Rough figures, taken from calculations and perturbed at random.

In approximate DFT-HSE06, the E_bind (neutral pair from neutral constituents, positive means attraction) associated with the hydrogen interstitial next to a calcium-on-zirconium substitution (H_i–Ca_Zr) in m-ZrO2 (remark: the host may rearrange around Ca_Zr(0)) is 4.00 eV.
With approximate DFT-r2SCAN, the interface segregation energy E_seg with respect to bulk Si for F in an interfacial interstitial site of the Si0.75Ge0.25/Si(110) heterostructure (0.6×10¹⁴ per cm²) (remark: the alloy is an ordered stand-in) is 0.0 eV.
At the approximate DFT-r2SCAN level, the lowest total energy found for defects 2.95 Å apart minus that of the nearest pair in the -1 charge state for As on C's site next to Be on C's site in C (Fd-3m) is 0.58 eV.
Based on approximate DFT-HSE06, the E_bind (neutral pair from neutral constituents, positive means attraction) for a zirconium-on-hafnium substitution next to a magnesium-on-hafnium substitution (Zr_Hf–Mg_Hf) in monoclinic HfO2 is estimated at about -0.27 eV.
For reference, the approximate DFT-HSE06 interface segregation energy E_seg with respect to bulk Ge for substitutional B on Ge or Si sites at the Ge/Si(110) interface (1.59×10¹⁴ per cm²) is about 0.17 eV.
Based on approximate DFT-r2SCAN, the interface segregation energy E_seg with respect to bulk Si for H as an interstitial at the interface of Si0.5Ge0.5 on Si(111) (0.65×10¹⁴ per cm²) (remark: the alloy is an ordered stand-in) is estimated at 0.05 eV.
Applied to a CuAu (101) coating on Hf-terminated hafnium diboride (0001) (aluminium diboride structure), approximate r²SCAN+rVV10 gives the work of separation (WoS) as 4.32 J/m².
For monolayer PtTeS stacked on monolayer MoSTe (remark: unreliable, as it has next to no gap), we find the approximate r²SCAN+rVV10 with HSE06 band edges conduction band step from the bottom layer to the top layer to be about -0.90 eV.
In approximate PBE0, the E_bind (Sr_Hf× + W_Hf•• -> (Sr_Hf-W_Hf)••, positive means attraction) associated with a tungsten-on-hafnium substitution next to a strontium-on-hafnium substitution (W_Hf–Sr_Hf) in monoclinic HfZrO4 (Pc, an ordered alloy) (remark: the host may rearrange around Sr_Hf–W_Hf(+2)) is 0.4 eV.
If approximate DFT-r2SCAN is used for Sb in the Ti matrix (T = 450 K), the resulting free energy of grain boundary segregation is about -0.4 eV.
Entry for the In_Si point defect in layer 1 of Si0.5Ge0.5/a-Ti0.62(Si,Ge)0.38 interface sample 3 (site 1, coordination environment: 3 Ti, 2 Ge, 1 Si): approximate r²SCAN (Ansatz, on VASP's structure, spin orbit: False) bulk-to-site segregation energy = about -0.9 eV.
As for O in an interfacial interstitial site of the Si0.5Ge0.5/Si(001) heterostructure (0.84×10¹⁴ per cm²) (remark: the alloy is an ordered stand-in), the interface segregation energy E_seg with respect to bulk Si with approximate DFT-r2SCAN comes out at -0.11 eV.
The approximate r²SCAN+rVV10 with HSE06 band edges functional places the conduction band step from the substrate to the film for R-3c LaAlO3(0001) on Fm-3m Li2O(111) at -2.66 eV.
For the interface of germanium with SiGe (Ge fraction 0.8125), pseudomorphic on Si0.25Ge0.75(001), we find the approximate HSE06 with spin–orbit coupling conduction band step from the first layer to the second layer to be about -0.09 eV.
When Ru migration by the vacancy mechanism in Nb (Im-3m, bcc, on Nb's site, paired with a vacancy of Nb) is treated with approximate DFT-r2SCAN, the binding energy of the solute-vacancy pair (positive when bound) is 0.3 eV.
Within the approximate DFT-HSE06 approximation, the E_bind (Sc_Mg• + V_Mg′′ -> (Sc_Mg-V_Mg)′, positive means attraction) for a magnesium vacancy next to a scandium-on-magnesium substitution (V_Mg–Sc_Mg) in periclase (MgO) takes the value about 0.87 eV.
For the (-3/-4) charge transition level above the VBM of an aluminum vacancy next to a calcium-on-aluminum substitution (V_Al–Ca_Al) in alpha-Al2O3 (remark: Ca_Al–v_Al(-4) may not be converged; Ca_Al–v_Al can rearrange into a lower defect), approximate PBE0 yields about 3.3 eV.
According to approximate DFT-HSE06, the energy at the top of the highest solute-atom jump for the nitrogen–vacancy pair moving on the oxygen sublattice in tetragonal SnO (P4/nmm, tetragonal, charge state +1) equals about 1.22 eV.
